compound & symmetry & case & functional & remark & result \\
\hline
monoclinic Ni3Sn4(100) on a cubic LaSe(100) substrate & - & - & ML-r2SCAN+rVV10 & this method failed a lab check & W_sep 1.96 J/m2 \\
B16H21BrO & No. 4 & - & ML-r2SCAN+rVV10 & - & valence-band hole effective mass 16.2 m_0 \\
SiS2 & P21/c & (10-1) surface & ML-r2SCAN+rVV10 & - & E_vac − E_VBM 6.59 eV \\
Pm-3m SrTiO3(110) on P42/nmc ZrO2(001) & - & - & ML-r2SCAN+rVV10 & this method failed a lab check & W_sep 1.93 J/m2 \\
La2N3 & I-43d & neutral N vacancy, N-rich & ML-DFT-r2SCAN & - & ΔEf -0.12 eV \\
Ca4Y3ScSe8 & R-3m & - & ML-DFT-HSE06 & - & predicted band-gap energy 0.00 eV \\
amorphous Si0.58La0.26Al0.16O1.28N0.34 & - & - & an ML model of a learned potential & - & density ρ 3.78 g/cm^3 \\
Ni3Sc & Pmmm & (010) surface & ML-DFT-r2SCAN & - & specific surface energy 2.18 J/m2 \\
AlNa3O3 & No. 20 & - & ML-GW (G₀W₀@r2SCAN) & - & predicted band-gap energy 6.02 eV \\
HNaCd3O4 & No. 8 & - & ML-DFT-r2SCAN & - & valence-band hole effective mass 2.79 m_0 \\
LuCuGe & P63mc & (10-12) surface & an ML model of the study of adsorption in HSE06+D4 (starting from r2SCAN's structures) & - & F* adsorption energy ΔE_ads (hybrid DFT, HSE06+D4) -3.05 eV \\
Mo & Im-3m & dilute In solute & ML-DFT-r2SCAN & - & solution energy referenced to the solute's elemental chemical potential 0.84 eV \\
MnFeRuGe & F-43m & (110) surface & ML-DFT-PBEsol & - & work function 4.77 eV \\
Cu3Ir2Mg & No. 65 & - & ML-DFT-r2SCAN & - & ωp 4.42 eV \\
In0.5625Ga0.4375As0.125P0.875/Al0.875Ga0.125As0.875P0.125 heterojunction, (110) orientation, at the in-plane lattice constant of Ge & - & - & ML-HSE06 + SOC & this method failed a lab check & CBO (second layer relative to the first layer) 0.07 eV \\
TiHfMo3O8 & P63mc & (10-10) surface & ML-r2SCAN+U & - & E_vac − E_VBM 4.82 eV \\
trigonal TiS2(0001) on a hexagonal MoTe2(0001) substrate, coincidence cell 2 & - & - & ML-r2SCAN+rVV10 & this method failed a lab check & W_sep 0.36 J/m2 \\
PaMg2Tl3S6 & No. 2 & - & ML-r2SCAN+rVV10 & - & predicted band-gap energy 1.67 eV \\
CoIn2 contact to GaN(0001) & - & - & ML-r2SCAN with HSE06 band edges & this method failed a lab check & n-type Schottky barrier 0.61 eV \\
tetragonal CoPt(100) on top of rhombohedral MoS2(0001) & - & - & ML-r2SCAN+rVV10 with HSE06 band edges & this method failed a lab check & n-type Schottky barrier 0.57 eV \\
MgTi3As4Se2 & P1 & - & ML-r2SCAN+rVV10 & - & shear modulus G 53 GPa \\
periclase (MgO) & - & Mg-site B & ML-DFT-HSE06 & further charges may be stable & trap level Et − Ev (+/0) 5.76 eV \\
RuSi2 & No. 59 & (110)-oriented surface & ML-RPBE & - & H adsorption energy (RPBE) -0.37 eV \\
Mg3PdO8Fe2 & No. 69 & - & ML-DFT-r2SCAN & - & electronic part of the relative permittivity (εel) 5.43 \\
P42/mnm CoGa3(001) on Pnnm In4Te3(010) & - & - & ML-r2SCAN+rVV10 with HSE06 band edges & this method failed a lab check & n-type Schottky barrier 0.30 eV \\
In0.9375Ga0.0625As/AlAs0.25Sb0.75 heterojunction, (001) orientation, at the in-plane lattice constant of In0.75Al0.25As & - & - & ML-HSE06 + SOC & this method failed a lab check & VBO (first layer relative to the second layer) -0.09 eV \\
amorphous 61.7SiO2·23.5Sc2O3·14.8MgO & - & - & an ML model of a learned potential & - & density ρ 2.89 g/cm^3 \\
Co4CeLa2 & No. 166 & - & ML-DFT-r2SCAN & - & ωp 2.07 eV \\
ZnMg4O5 & No. 63 & - & ML-DFT-r2SCAN & without LO-TO splitting & top zone-centre optical mode 607 cm⁻¹ \\
HgReNpCl11 & No. 81 & - & ML-r2SCAN+rVV10 & - & electron effective mass m* 14.5 m_0 \\
BeHgTe2 & No. 115 & Va_Te migration, ion charge: -2, path: the easiest & ML-HSE06 on a learned potential's paths & - & activation barrier for hopping 1.12 eV \\
Al2AuPd2 & No. 127 & - & ML-DFT-r2SCAN & - & bulk elastic modulus 158 GPa \\